| Crystal | Symmetry | System | Theory | Remark | Result |
|---|---|---|---|---|---|
| C24H26N4Ni2O16 | P-1 | - | ML-r²SCAN+rVV10 | - | me* 8 m0 |
| GdYI | P-3m1 | - | ML-r²SCAN+U+rVV10 | - | ΔHf -0.8 eV/atom |
| W | Pm-3n | isolated Mn solute atom | ML-r2SCAN meta-GGA | - | impurity solution energy relative to its pure element 0.5 eV |
| Hf1 In4 N5 | C2/m | - | ML-r2SCAN meta-GGA | - | shear modulus G 98 GPa |
| (111) Al1 N3 Zr4 surface | Pm-3m | - | ML-r2SCAN meta-GGA | - | surface energy 1.8 J/m² |
| (111) Ir1 Pd6 Ru1 Si4 surface | P-43m | - | ML-RPBE | - | O adsorption energy (RPBE) 0.4 eV |
| Ba1 La1 Pd4 Ti8 | P3 | - | ML-r2SCAN meta-GGA | - | predicted VBM–CBM gap 0.0 eV |
| (010) Al2 S2 Sr1 Te2 surface | Cccm | - | an ML model of the study of adsorption in HSE06 (starting from r²SCAN+rVV10's structures) | - | Ead of O using HSE06 1.5 eV |
| Ag1 Au4 Ga1 Ti6 | R3m | - | ML-r2SCAN meta-GGA | - | ΔHf -0.3 eV/atom |
| Ac1 Fe1 O1 Te2 | Amm2 | - | ML-HSE06 hybrid DFT | - | predicted VBM–CBM gap 0.5 eV |
| Ga2 Te4 Zn1 | Pc | - | ML-r²SCAN+rVV10 | - | shear modulus G 22 GPa |
| Br7 C1 Cd1 Cl1 Ga1 S3 | Pnma | calculated at 300 K | ML-r2SCAN meta-GGA | - | lattice thermal conductivity κ_pure of isotopically pure material 0.4 W m-1 K-1 |
| (-112) Ge4 Se3 Te1 surface | P-1 | from the bulk band edges | ML-HSE06 hybrid DFT | - | IP 5.1 eV |
| chromium(110)/tin monoxide monolayer | - | - | ML-r²SCAN+rVV10 | - | unrelaxed separation energy per unit area 1.8 J/m² |
| F1 Nd1 O1 | P4/nmm | Tb atom occupying a Nd lattice site (Tb(Nd)), under the most favorable growth conditions for the defect | ML-r²SCAN with HSE06 band edges | further charges may be stable | defect formation enthalpy with the Fermi energy at midgap 0.1 eV |
| I4/mcm CuAl2(101) on P21/c MoO2(100) | - | - | ML-r²SCAN+rVV10 | this method failed a lab check | work of separation 1.9 J/m² |